Estimates for ideal, clean interfaces

- tetragonal BaZrN<sub>2</sub>(001) with a tetragonal BaTiO<sub>3</sub>(100) overlayer: estimated r2SCAN+rVV10 ideal work of separation 3.05 J/m²
- cubic CoAl<sub>2</sub>O<sub>4</sub>(100) with a cubic CuI(100) overlayer: estimated r2SCAN+rVV10 ideal work of separation 1.01 J/m²
- P63/mmc Tl(10-10) on P41212 SiO2(100): estimated r2SCAN+rVV10 (remark: this method failed a lab check: work of separation) ideal work of separation 1.39 J/m²
- R-3m MoB2(10-14) on Fm-3m GeTe(100): estimated r2SCAN+rVV10 (remark: this method failed a lab check: work of separation) ideal work of separation 1.68 J/m²
- P63/mmc Sr(10-11) on P-6m2 NbN(10-10): estimated r2SCAN+rVV10 ideal work of separation 2.14 J/m²
- I41md NbAs(001) on I41/a BaMoO4(112): estimated r2SCAN+rVV10 (remark: this method failed a lab check: work of separation) ideal work of separation 1.9 J/m²
- tetragonal MgF<sub>2</sub>(100) with an orthorhombic Nb<sub>3</sub>B<sub>4</sub>(001) overlayer: estimated r2SCAN+rVV10 (remark: this method failed a lab check: work of separation) ideal work of separation 0.63 J/m²
- I4/mmm Pt2Si(101) on I41/amd YVO4(100): estimated r2SCAN+rVV10 (remark: this method failed a lab check: work of separation) ideal work of separation 0.69 J/m²